ML-r2SCAN with hybrid band edges gives an a-Hf0.7Zr0.3O2 gate dielectric on GaN (remark: a learned potential made the glass; this method failed a lab check) a conduction band discontinuity (Hf0.7Zr0.3O2 minus GaN) of 1.67 eV.